{"formula": "glassy Se0.48Ga0.23S0.16Si0.13", "xc": "ML-r2SCAN+rVV10", "remark": "a learned potential made the glass", "energy of formation ΔE_f [eV per atom]": -0.5}
{"formula": "glassy Sb0.45Te0.3As0.25", "xc": "ML-r2SCAN+rVV10", "remark": "a learned potential made the glass", "energy of formation ΔE_f [eV per atom]": 0.1}